Approximate values from a learned model for materials that may not exist:

S₂Sc₇Tc₂ (space group Imm2, orthorhombic) by ML-r²SCAN (remark: probably metallic, and in good metals electrons carry most of the heat) => lower limit of lattice thermal conductivity 0.93 W/(m·K)
Ag₃Rh₄Zn (space group I4/mmm, tetragonal) by ML-r²SCAN (remark: probably metallic, and in good metals electrons carry most of the heat) => lower limit of lattice thermal conductivity 0.824 W/(m·K)
Au₂CoSc₈ (space group C2/m, monoclinic) by ML-r²SCAN (remark: probably metallic, and in good metals electrons carry most of the heat) => lower limit of lattice thermal conductivity 0.732 W/(m·K)
B₄Sc₅V (space group P4/mmm, tetragonal) by ML-r²SCAN (remark: probably metallic, and in good metals electrons carry most of the heat) => lower limit of lattice thermal conductivity 1.62 W/(m·K)